Estimated by a model fitted to DFT

rutile (TiO2), Sc substituting for Ti and substitutional Ga on the Ti site side by side / ML-predicted HSE06 / E_B (neutral) 0.51 eV
4H-SiC in P63mc, complex of one F atom in an interstitial position and a single B atom replacing Si at nearest-neighbour separation / ML-HSE06 / binding energy for all-neutral constituents 3.51 eV